About these data: all values are estimated by a machine-learned model of the named method and are neither calculated nor measured. Some random noise has been added.

The predicted binding energy of the added interstitial for iron at an interstitial site attached to the vacancy-dopant cluster P3V in diamond-cubic Ge (remark: all defects neutral), using surrogate hybrid DFT (HSE06), is about 3.5 eV.
The surrogate DFT (r2SCAN) data give the dopant segregation energy for nitrogen occupying one Si site sitting between the CaGe film and the Si(110) surface (remark: an idealized interface) as about -2.98 eV.
Density functional theory with surrogate r²SCAN+rVV10 puts the work of separation (relaxed, with the impurity staying on whichever surface gives the lower energy) for rutile-structured IrO2(110) covered first with 3.8 atoms of sulfur per square nanometre and then with Ni(111) (remark: this method has passed no lab check, and failed one on pairs that react) at 2.1 J/m^2.
For a F–H defect pair (F$_{S}$–H$_{S}$) in 2H-WS$_2$, surrogate hybrid DFT (HSE06) gives the binding energy E$_b$ (energy released on pairing) for neutral pair from neutral constituents as 1.0 eV.
Within surrogate hybrid DFT (HSE06), the E_bind (isolated defects minus complex) for neutral pair from neutral constituents for the selenium-tantalum pair (SeAs–TaGa) in CuAu-type In0.5Ga0.5As (ordered arrangement of the alloy atoms) comes to 0.61 eV.
For the binding energy of the complex for neutral pair from neutral constituents (isolated defects minus complex) of the antimony-platinum pair (Sb$_{\mathrm{Al}}$–Pt$_{\mathrm{i}}$) in θ-Al$_2$O$_3$, surrogate hybrid DFT (HSE06) yields 1.7 eV.
Based on surrogate DFT (r2SCAN), the interface segregation energy for boron on a host lattice site at the plane of contact between Mo2C (ζ-Fe2N type) and SiGe(100) (remark: an idealized interface) is estimated at about -0.7 eV.
Surrogate hybrid DFT (HSE06) predicts the total binding energy for a cluster of two B and two Se substituted next to a vacancy in silicon-I (remark: all defects neutral) to be 6.73 eV.
Applied to a Ge monovacancy adjacent to substitutional Ta on the Ge site in zinc-blende SiGe (an ordered alloy), surrogate hybrid DFT (HSE06) gives the binding energy (neutral pair from neutral constituents, energy cost of separating the pair) as 2.8 eV.
[surrogate DFT (r2SCAN)] The interfacial segregation energy (energy at the preferred interface site, taking the semiconductor interior as zero) for one tellurium atom in place of a host Si atom at the Si(100) face beneath a layer of RhSb (remark: an idealized interface) is -1.3 eV.
The predicted interface segregation energy for substitutional arsenic on the Si site at the SiGe(110) face beneath a layer of Nb3Ge (remark: an idealized interface), using surrogate DFT (r2SCAN), is -1.3 eV.
For reference, the surrogate hybrid DFT (HSE06) E_b for neutral pair from neutral constituents (positive if bound) for a pair made of a Si-for-Ga substitution and a La-for-Ga substitution (SiGa–LaGa) in beta-gallium sesquioxide (C2/m) is 0.3 eV.
According to surrogate hybrid DFT (HSE06), the neutral-interstitial binding energy for an interstitial aluminum atom held at the dopant-decorated vacancy C2V in diamond-cubic Ge equals about 6.3 eV.
Applied to one sodium atom in an interstitial position at the Si(100) face beneath a layer of HfB2 (remark: an idealized interface), surrogate DFT (r2SCAN) gives the bulk-to-interface segregation energy as about -1.5 eV.
Our surrogate hybrid DFT (HSE06) estimate of the pairing energy (energy released on pairing) for neutral pair from neutral constituents for a vanadium interstitial defect next to an antimony-for-selenium substitution in 2H-WSe₂ is 1.86 eV.
